TaGe2O6 (P42/mnm), (110) face
functional: ML-r²SCAN
tensile surface stress averaged over directions: 1.66 N/m

LaF (Fm-3m), (110) face
functional: ML-r2SCAN+rVV10
tensile surface stress averaged over directions: 0.69 N/m

LiCl2 (Pnma), (101) face
functional: ML-r2SCAN+rVV10
tensile surface stress averaged over directions: -0.01 N/m

CaSc3Pt8 (R3m), (11-20) surface
functional: ML-r²SCAN
tensile surface stress averaged over directions: 1.50 N/m

La2TiIrPt3Rh (P21/m), (100) surface
functional: ML-r²SCAN
tensile surface stress averaged over directions: 1.53 N/m

SrCu6As2 (P4/mmm), (001) surface
functional: ML-r²SCAN
tensile surface stress averaged over directions: 0.43 N/m

KMgSO4F (C2/c), (130) face
functional: ML-r²SCAN
tensile surface stress averaged over directions: 0.56 N/m

CaCs2H4 (P42/mnm), (201) face
functional: ML-r2SCAN+rVV10
tensile surface stress averaged over directions: 0.03 N/m

Ga2Ca (I4/mcm), (101) face
functional: ML-r²SCAN
tensile surface stress averaged over directions: 0.74 N/m

AlPd2 (I4/mmm), (110) face
functional: ML-r²SCAN
tensile surface stress averaged over directions: 1.98 N/m

Ga2Sr (Fd-3m), (100) face
functional: ML-r²SCAN
tensile surface stress averaged over directions: 0.66 N/m

CuGaRhO4 (Imma), (121) surface
functional: ML-r²SCAN
tensile surface stress averaged over directions: 0.47 N/m

Ag4GeP4Se12 (C2/c), (110) face
functional: ML-r2SCAN+rVV10
tensile surface stress averaged over directions: 0.16 N/m

NbNaO3 (P4/mbm), (100) face
functional: ML-r²SCAN
tensile surface stress averaged over directions: 0.18 N/m

YKF4 (Amm2), (104) face
functional: ML-r²SCAN
tensile surface stress averaged over directions: 0.77 N/m

Eu3La3Cl2 (C2/m), (001) face
functional: ML-r2SCAN+rVV10
tensile surface stress averaged over directions: 0.21 N/m

TlHf4Si4 (C2/m), (20-1) face
functional: ML-r²SCAN
tensile surface stress averaged over directions: 1.62 N/m

CuZr2Sb3 (P-4m2), (001) face
functional: ML-r²SCAN
tensile surface stress averaged over directions: 0.53 N/m

CaAs2 (Pnma), (011) face
functional: ML-r²SCAN
tensile surface stress averaged over directions: 0.51 N/m

Ag8Ti19C7 (Fm-3m), (211) face
functional: ML-r²SCAN
tensile surface stress averaged over directions: 1.40 N/m

VTaN (P4/nmm), (001) face
functional: ML-r²SCAN
tensile surface stress averaged over directions: 4.80 N/m

Ti3Co2Ga (P4/mmm), (110) surface
functional: ML-r²SCAN
tensile surface stress averaged over directions: 2.40 N/m

ZrNa3 (Pm-3m), (111) surface
functional: ML-r²SCAN
tensile surface stress averaged over directions: 0.20 N/m

Zn3Ti3Rb (P63/m), (11-20) face
functional: ML-r2SCAN+rVV10
tensile surface stress averaged over directions: 0.48 N/m